Zn4CuHf in No. 27 | ML-PBEsol | predicted bandgap 0.00 eV
CdCu2SiSe2S2 in No. 5, In incorporated on the Cd sublattice | ML-DD-RSH-CAM (remark: further charges may be stable) | transition level ε(0/−) measured from the VBM 2.16 eV
(01-12)-oriented Fe2S3 surface in No. 167 | ML-r2SCAN | ionization potential 5.82 eV
Pd(100)/single-layer WSSe (Se side down) | ML-r2SCAN+rVV10 with HSE06 band edges (remark: this method failed a lab check) | electron Schottky barrier 1.25 eV
C13H20Br2N4Ni in P-1, (1-12) surface | ML-r2SCAN | ionization potential 5.19 eV
a-Hf-Nb-Si-Zr-O (cation ratio Hf:Nb:Si:Zr = 50:21:17:12) | ML-r2SCAN (remark: a learned potential made the glass) | static relative permittivity 16.4
CuAlS2(110)/Ga2AsP(112) [zincblende (110)] | ML-r2SCAN+rVV10 with HSE06 band edges | VBO (CuAlS2 relative to Ga2AsP) -0.86 eV
P4/nmm LaCuOSe(100) on R-3m Bi2Se3(0001) | ML-r2SCAN+rVV10 with HSE06 band edges | VBO (LaCuOSe relative to Bi2Se3) 0.82 eV
(001)-oriented Ba5B3O9I surface in No. 20 | ML-r2SCAN | ionization potential 4.31 eV
(111)-oriented P4O surface in No. 139 | ML-PBEsol | electron work function 5.01 eV
Zr2CuN3 in No. 193 | ML-r2SCAN | ε(0) 37.6
Ru(0001)/cubic C(110) stack, fit 2 | ML-r2SCAN+rVV10 with HSE06 band edges (remark: this method failed a lab check) | electron Schottky barrier 4.33 eV